## Cs8Rb2Sn3Se16 (Pmma)
ML-r²SCAN+rVV10 results
average LTC at 300 K excluding isotope scattering, from r2SCAN Boltzmann transport calculations: 0.30 W/m-K

## Pm-3m Ti3InN(110) on Pmn21 Cu3PSe4(010)
ML-r²SCAN+rVV10 with HSE06 band edges results
remark: this method failed a lab check
n-type barrier height: 0.7 eV

## CoTi3O7 (P-1)
ML-r²SCAN results
remark: without LO-TO splitting
maximum zone-center phonon frequency (no LO-TO splitting): 782 1/cm

## NbOIBr (21-1) surface (C2), from the bulk band edges
ML-r²SCAN+U results
ionization energy: 6.0 eV

## PdPt2Ag12Au21 (P-1)
ML-r²SCAN results
electron-phonon resistivity at 300 K: 4.6 μΩ cm

## a-SiO2–Ta2O5–HfO2 (54.5 mol% SiO2, 21.2 mol% Ta2O5, 24.2 mol% HfO2)
ML-r²SCAN results
remark: a learned potential made the glass
dielectric constant κ (static): 9

## amorphous Al42Sc31Si27 oxide
ML-HSE results
remark: a learned potential made the glass
estimated band gap E_g including band-tail states: 5.5 eV

## Gd2TmO6 (C2/c), (110) surface, from the bulk band edges
ML-HSE results
remark: 4f levels left out
ionization energy: 5.9 eV

## CrTe2 homobilayer
ML-r²SCAN+rVV10 results
remark: this method failed a lab check
W_sep: 0.51 J/m2

## Pt3In in contact with In2AsP (110)
ML-r²SCAN results
energy per unit interface area: 0.2 J/m2

## Sc2Sb2Ti3Ga (P-4m2)
ML-r²SCAN results
bulk modulus B_0: 96 GPa

## AlSb0.375As0.625/In0.9375Ga0.0625As0.5P0.5 heterojunction, pseudomorphic on In0.875Al0.125As(001)
ML-HSE06+SOC results
remark: this method failed a lab check
barrier height for holes going from AlAs0.625Sb0.375 to In0.9375Ga0.0625As0.5P0.5: 0.1 eV

## Fm-3m NaF (100)/F-43m InAs (110) heterostructure, lattice match 2
ML-r²SCAN+rVV10 with HSE06 band edges results
barrier height for holes going from NaF to InAs: -4.7 eV

## Pb (001) on a NaF (001) substrate
ML-r²SCAN+rVV10 results
remark: this method failed a lab check
ideal work of separation: 0.2 J/m2

## Ir (001) on a LaInO3 (010) substrate
ML-r²SCAN+rVV10 with HSE06 band edges results
n-type barrier height: 2.0 eV

## Mn(PO4)(OH) (P-1)
ML-r²SCAN+U results
estimated E_g: 1.6 eV

## KB6HO4Re2·2H2O (001) surface (P21/c)
ML-r²SCAN+rVV10 results
surface formation energy: 0.2 J/m2

## SrInAsSe (P1)
ML-HSE results
electronic part of the relative permittivity (ε_el): 7.6

## Ca10As2S7 (P21/c)
ML-r²SCAN results
average linear thermal expansion coefficient at 300 K: 14 ×10⁻⁶ K⁻¹

## Ca2SnTcO6 (110) surface (Pm)
ML-r²SCAN results
ionization energy: 4.4 eV

## YZr4N2 (100) surface (P4/mbm)
ML-r²SCAN results
work function: 3.1 eV

## SrGd2O4 (Pnma)
ML-r²SCAN+U and HSE06 results
static dielectric constant ε_0: 22

## Cu5Sn4Ga (P-1)
ML-r²SCAN results
bulk modulus B_0: 88 GPa

## Co2ZrGe4O12 (P4/nbm)
ML-HSE results
estimated E_g: 3.9 eV